Estimates, from a fitted model

Mg2Bi2B4Au4O17 (ML-estimated static relative permittivity: 16)